Learned estimates of DFT results for known or invented materials (not first-principles results)

ML-r²SCAN+rVV10 run on tetragonal AuAgTi2Y2O4 (I4mm) finished: bare plasma frequency ωpl = 2.96 eV
ML-r²SCAN run on orthorhombic CoSc2LaBa (Cmm2) finished: bare plasma frequency ωpl = 2.05 eV
ML-r²SCAN run on orthorhombic Cr5MnC3 (Fmmm) finished: bare plasma frequency ωpl = 2.25 eV
ML-r²SCAN+rVV10, from the Fermi surface run on orthorhombic CuGeAsS (Pmm2) finished: directionally averaged Drude plasma energy = 1.10 eV
ML-r²SCAN run on AlTiSb (I4/mmm) finished: bare plasma frequency ωpl = 3.40 eV
ML-r²SCAN, from the Fermi surface run on hexagonal Ni5Si3 (P63/mcm) finished: directionally averaged Drude plasma energy = 3.64 eV
ML-r²SCAN run on orthorhombic Zn5Pt6Ge (Cmmm) finished: bare plasma frequency ωpl = 6.57 eV
ML-r²SCAN run on monoclinic Ga4Zn2Nb3 (C2/m) finished: bare plasma frequency ωpl = 3.20 eV
ML-r²SCAN run on hexagonal AuAg3Ba (P63/mmc) finished: bare plasma frequency ωpl = 4.07 eV
ML-r²SCAN run on orthorhombic ZrY4O3 (Cmmm) finished: unscreened plasma frequency ωp from the r²SCAN functional = 2.77 eV
ML-r²SCAN+rVV10 run on rhombohedral SnIn3O6 (R3) finished: bare plasma frequency ωpl = 3.47 eV
ML-r²SCAN run on orthorhombic InPtMgCa (Cmc21) finished: bare plasma frequency ωpl = 4.31 eV